Estimates, from a fitted model

Slide 4: Ge3NiP4 at a glance
ML-estimated thermal conductivity k: 8.4 W/(m K)
Slide 4: ZnDy6Te2 at a glance
ML-estimated thermal conductivity k: 2.68 W/(m K)
Slide 4: CaBaAsS3F at a glance
ML-estimated thermal conductivity k: 4.67 W/(m K)
Slide 4: Nb4GeS4 at a glance
ML-estimated thermal conductivity k: 2.30 W/(m K)
Slide 4: Li0.55Ag0.4In0.99Ga0.01Te2 at a glance
ML-estimated thermal conductivity k: 0.79 W/(m K)
Slide 4: AgReInTeS3 at a glance
ML-estimated thermal conductivity k: 0.240 W/(m K)
Slide 4: Fe3Te2As at a glance
ML-estimated thermal conductivity k: 31.2 W/(m K)
Slide 4: ZrPd3O5 at a glance
ML-estimated thermal conductivity k: 6.2 W/(m K)
Slide 4: GaO at a glance
ML-estimated thermal conductivity k: 35.5 W/(m K)